Approximate values: calculated results with some random noise added.

The predicted valence band offset (GaS relative to CaFI) for CaFI on GaS (remark: this method failed a lab check: barrier for holes), using approximate r2SCAN+rVV10 with HSE06 band edges, is about 0.41 eV.
If you need the valence band offset (MoSTe relative to ZrSSe) for a ZrSSe/MoSTe van der Waals heterostructure (remark: unreliable, as it has next to no gap; this method failed a lab check: barrier for holes), approximate r2SCAN+rVV10 with HSE06 band edges gives about 1.3 eV.
The approximate r2SCAN+rVV10 with HSE06 band edges prediction for the valence band offset (Mo0.5W0.5S2 relative to WSeS) of a WSeS/W0.5Mo0.5S2 van der Waals heterostructure (remark: this method failed a lab check: barrier for holes) is about 0.25 eV.
For an antimonene/HfS2 van der Waals heterostructure (remark: unreliable, as it has next to no gap; this method failed a lab check: barrier for holes), the valence band offset (HfS2 relative to antimonene) at the approximate r2SCAN+rVV10 with HSE06 band edges level of theory is about -1.81 eV.
